Values estimated by a neural network for possibly hypothetical materials.

When K2CdGeF8 (space group #65) is calculated with ML-hybrid DFT (HSE06), the predicted E_gap is 6.6 eV.

We ran ML-r2SCAN with HSE06 band edges on O-site C in Ca2NbSbO7 (space group #46) (remark: further charges may be stable) and found that its (0/−1) acceptor level above the valence band is 2.7 eV.